Surrogate-model predictions

Q: What does estimated HSE06 give for N substituting for C paired with Ba substituting for C at nearest-neighbour distance in 4H-SiC?
A: The binding energy (positive if they attract) (Ba_C(-2) + N_C(+1) → Ba_C–N_C(-1)) is 1.4 eV.

Task: estimate the surrogate r2SCAN result for interstitially diffusing H in fluorite-type NiSi2.
Answer: diffusion barrier 0.36 eV

Task: estimate the surrogate r2SCAN result for diffusing In interstitials with charge +1 in anatase TiO2.
Answer: migration barrier 0.9 eV

Q: What does surrogate HSE06 give for Bi on Si's site next to I on Si's site in Si-I (remark: shallow levels aren't counted)?
A: The transition level below conduction band (+2/+1) is 0.54 eV.